Machine-learning estimates for real and hypothetical materials (not calculations):

Calculations on amorphous Ge–Sb–Te–S (5 at.% Ge, 16 at.% Sb, 56 at.% Te and 23 at.% S) with ML-r²SCAN+D3 (remark: a learned potential made the glass) yield a formation energy of -0.02 eV/atom. With ML-r²SCAN, we obtain for amorphous Si-Mg-O-N (cation ratio Si:Mg = 60:40, N/(N+O) = 0.16) (remark: a learned potential made the glass) a formation energy of -2.59 eV/atom. Calculations on amorphous Si0.37Sc0.34Al0.23Y0.06Ox with ML-r²SCAN (remark: a learned potential made the glass) yield a formation energy of -3.27 eV/atom. With ML-r²SCAN+D3, we obtain for amorphous Ga11Se89 (remark: a learned potential made the glass) a formation energy of -0.07 eV/atom.